Crystal & Theory & Remark & Result \\
\hline
junction between In$_{0.375}$Ga$_{0.625}$As$_{0.0625}$Sb$_{0.9375}$ and GaAs$_{1-x}$Sb$_x$ (x = 0.9375) (substrate: CdS$_{0.125}$Se$_{0.875}$(110)) & ML-HSE06 + SOC & this method failed a lab check & valence-band offset (In$_{0.375}$Ga$_{0.625}$As$_{0.0625}$Sb$_{0.9375}$ minus GaAs$_{0.0625}$Sb$_{0.9375}$) 0.14 eV \\
junction between In$_x$Al$_{1-x}$P (x = 0.8125) and In$_x$Ga$_{1-x}$P (x = 0.6875) (substrate: InP(001)) & ML-HSE06 + SOC & this method failed a lab check & valence-band offset (In$_{0.8125}$Al$_{0.1875}$P minus In$_{0.6875}$Ga$_{0.3125}$P) -0.17 eV \\
junction between Ge and Al$_x$Ga$_{1-x}$As (x = 0.625) (substrate: GaAs(001)) & ML-HSE06 + SOC & this method failed a lab check & valence-band offset (Ge minus Al$_{0.625}$Ga$_{0.375}$As) 0.98 eV \\
junction between In$_{0.5}$Ga$_{0.5}$As$_{0.5}$P$_{0.5}$ and Si (substrate: Ge(110)) & ML-HSE06 + SOC & this method failed a lab check & valence-band offset (In$_{0.5}$Ga$_{0.5}$As$_{0.5}$P$_{0.5}$ minus Si) 0.03 eV \\
In0.125Al0.625Ga0.25As/AlAs0.5625P0.4375 on GaAs(001) & ML-HSE06 + SOC & this method failed a lab check & valence-band offset (In$_{0.125}$Al$_{0.625}$Ga$_{0.25}$As minus AlAs$_{0.5625}$P$_{0.4375}$) 0.43 eV \\
junction between In$_{0.4375}$Al$_{0.5625}$As$_{0.375}$Sb$_{0.625}$ and ZnTe (substrate: CdS$_{0.75}$Te$_{0.25}$(001)) & ML-HSE06 + SOC & this method failed a lab check & valence-band offset (In$_{0.4375}$Al$_{0.5625}$As$_{0.375}$Sb$_{0.625}$ minus ZnTe) 0.40 eV \\
junction between InP and In$_{0.1875}$Ga$_{0.8125}$As$_{0.5625}$Sb$_{0.4375}$ (substrate: AlP$_{0.5625}$Sb$_{0.4375}$(001)) & ML-HSE06 + SOC & this method failed a lab check & valence-band offset (InP minus In$_{0.1875}$Ga$_{0.8125}$As$_{0.5625}$Sb$_{0.4375}$) -0.90 eV \\
junction between GaAs and GaAs$_{1-x}$Sb$_x$ (x = 0.1875) (substrate: AlAs$_{0.4375}$Sb$_{0.5625}$(001)) & ML-HSE06 + SOC & this method failed a lab check & valence-band offset (GaAs minus GaAs$_{0.8125}$Sb$_{0.1875}$) -0.10 eV \\